FeSb2F8 (No. 2)
functional: ML-HSE06
electronic contribution to the dielectric constant: 2.66

amorphous HfO2–Ta2O5–Bi2O3 (58.2 mol% HfO2, 22 mol% Ta2O5, 19.9 mol% Bi2O3)
functional: ML-r2SCAN+rVV10
remark: a learned potential made the glass
modulus of elasticity: 95 GPa

Mg3Sb (No. 86), (001) surface
functional: ML-r²SCAN
γ_surf: 0.51 J m⁻²

fcc Pt, dilute Hf impurity
functional: ML-r²SCAN
solution energy E_sol (elemental solute reference): -4.50 eV

hexagonal GaN(10-10)/rhombohedral NaErS2(0001) heterostructure
functional: ML-r2SCAN+rVV10 with HSE06 band edges
remark: 4f levels left out
valence-band offset (GaN minus NaErS2): -1.12 eV

ZnGa6Ag14Te3 (Pmm2)
functional: ML-r²SCAN
shear elastic modulus: 20.4 GPa

BiTeO4 (No. 5), F substituting for O
functional: ML-HSE06
remark: further charges may be stable
(0/−) defect level above the top of the valence band: 2.59 eV

Mo3S7 (No. 5), S-on-Mo antisite, in the growth limit that most favours this defect
functional: ML-r2SCAN with HSE06 band edges
remark: further charges may be stable
formation energy with the Fermi level at midgap: 3.03 eV

Nb3K9Si2Se15 (No. 29)
functional: ML-HSE06
electronic contribution to the dielectric constant: 4.36

CeNi (Pm-3m)
functional: ML-r²SCAN
room-temperature resistivity: 30.6 μΩ·cm

AlPdPt (No. 216)
functional: ML-r²SCAN
estimated band gap: 0.00 eV

PdGe/Ge(111) contact
functional: ML-r2SCAN with HSE06 band edges
remark: this method failed a lab check
n-type Schottky barrier height: 0.67 eV

NaTlBr4 (P212121)
functional: ML-HSE06
estimated band gap: 2.54 eV

Ga6Ag4Te5Pd40 (No. 123)
functional: ML-r²SCAN
free-carrier plasma frequency: 2.75 eV

NaBSiO4 (No. 62), (010) surface
functional: ML-RPBE
RPBE adsorption energy of H: 1.29 eV

amorphous TiO2–Al2O3–WO3 (68.3 mol% TiO2, 19.8 mol% Al2O3, 12 mol% WO3)
functional: ML-r²SCAN
remark: a learned potential made the glass
zero-frequency dielectric constant: 18.8

Mn3AgAl2C (Fd-3m)
functional: ML-r²SCAN
ΔEf: -0.15 eV atom⁻¹

amorphous Ga56Ge14S30 (at.%)
functional: ML-r2SCAN with HSE06's shift
remark: a learned potential made the glass; this method failed a lab check
estimated Tauc gap: 0.96 eV

ZrCaO3 (No. 62)
functional: ML-r2SCAN+rVV10
ΔEf: -3.67 eV atom⁻¹

amorphous B2O3–Al2O3–ZrO2 (69.4 mol% B2O3, 10.8 mol% Al2O3, 19.8 mol% ZrO2)
functional: ML-r2SCAN with HSE06's shift
remark: a learned potential made the glass; this method failed a lab check
estimated Tauc gap: 6.11 eV

amorphous C64Si20Ba16 oxide
functional: ML-r²SCAN
remark: a learned potential made the glass
zero-frequency dielectric constant: 6.42

AgLi2SbSe4 (No. 82), vacancy on the Li sublattice, in the growth limit that most favours this defect
functional: ML-r2SCAN with HSE06 band edges
remark: further charges may be stable
formation energy with the Fermi level at midgap: 0.52 eV

amorphous Ge24Si14Te44Se18 (at.%)
functional: ML-r2SCAN+rVV10
remark: a learned potential made the glass
mass density: 4.67 g/cm³

Pnma BaCu2S2(100) on P4/nmm BiOI(001)
functional: ML-r2SCAN+rVV10 with HSE06 band edges
valence-band offset (BaCu2S2 minus BiOI): 2.08 eV

ordered In0.5Al0.5P (No. 156), (11-20) surface
functional: ML-r²SCAN
ionisation energy: 5.65 eV

ScNi/AlGaN2(10-10) contact
functional: ML-r2SCAN with HSE06 band edges
remark: this method failed a lab check
n-type Schottky barrier height: 1.53 eV

amorphous Si16Sb7S77 (at.%)
functional: ML-r2SCAN+D3
remark: a learned potential made the glass
energy of formation per atom: -0.30 eV atom⁻¹

SrTiF6 (Fm-3m)
functional: ML-r²SCAN
estimated band gap: 5.60 eV

LuZr2As3 (P-3m1)
functional: ML-r²SCAN
incompressibility: 112 GPa

ZnCa2SrSe4 (No. 63)
functional: ML-r2SCAN and r2SCAN+rVV10
static k value: 12.5

orthorhombic BaZnF4(010)/rhombohedral NaNO3(11-20) heterostructure
functional: ML-r2SCAN+rVV10 with HSE06 band edges
valence-band offset (BaZnF4 minus NaNO3): -1.06 eV

amorphous ZnO–HfO2–SnO2 (67 mol% ZnO, 26 mol% HfO2, 7 mol% SnO2)
functional: ML-r2SCAN+rVV10
remark: a learned potential made the glass
ΔE_form: -2.27 eV atom⁻¹